Machine-learning estimates, not calculations

With estimated HSE06, we obtain for a complex of boron at a gallium site and a nickel atom at an interstitial site in β-Ga2O3 (C2/m) a binding energy (positive if they attract) (B_Ga(0) + Ni_i(+1) → B_Ga–Ni_i(+1)) of 0.71 eV.

With estimated HSE06, we obtain for the Ag_Al-Zn_Al pair in wurtzite AlN a neutral binding energy of 0.33 eV.